Estimated by a model fitted to DFT

ML-predicted r2SCAN+rVV10 run on perovskite gadolinium orthogallate (100) grown on cubic ceria (110) finished: W_sep = 1.9 J m-2